# Output of a DFT surrogate for known or invented materials (not simulated directly)

According to ML-r²SCAN, a rhodium silicide contact on indium arsenide (110) has an interface energy of 1.15 J/m².
According to ML-r²SCAN, orthorhombic Rb3NaTe2 (Ibam) has an electronic permittivity by r2SCAN of 3.51.